A fitted model's guesses for materials that may not exist (not simulated directly).

## N₂H₇VO₅P [P2₁, #4]
ML-r2SCAN+U+rVV10 results
G: 22.3 GPa

## a-Mg₀.₅₈Zr₀.₂₁Ge₀.₁₁Ta₀.₁O₁.₄₇
ML-r2SCAN+rVV10 results
remark: a learned potential made the glass
mass density ρm: 4.68 g cm⁻³

## Tl2SeBr4 [I4/mmm]
ML-r2SCAN+rVV10 results
G: 6.8 GPa

## Pd₃Sr [P3̄, #147]
ML-PBEsol results
ΔHf: -0.39 eV per atom

## Mn₂Pa₃Y₃Na [I4/mmm, #139]
ML-r2SCAN+rVV10 results
ΔHf: 0.11 eV per atom

## Zn₃Sc₆Y₂BaC₂N [P4/mmm, #123]
ML-r2SCAN results
plasma frequency: 2.17 eV

## NbTiSi [Cmcm], (151) surface
ML-r2SCAN results
work function: 3.88 eV

## AlSc electrode on amorphous HfO₂, with 2 O/nm² at the interface
ML-r2SCAN results
remark: a learned potential made the glass
unrelaxed work of separation: 3.51 J/m^2

## MnNa₆Te₄ [P6₃mc, #186]
ML-HSE06 results
predicted Eg: 2.74 eV

## BaZrO₃ (100) covered by MgBr₂ (0001)
ML-r2SCAN+rVV10 with HSE06 band edges results
VBO (MgBr₂ − BaZrO₃): -1.76 eV

## monolayer WS₂/ZrSiSe
ML-r2SCAN+rVV10 results
unrelaxed work of separation W_sep: 0.30 J/m^2

## Bi₄AlBeK₈ [Pm3̄, #200], temperature: 300
ML-r2SCAN+rVV10 results
average lattice thermal conductivity κL at 300 K without isotope scattering (Boltzmann transport equation, r2SCAN): 0.50 W/mK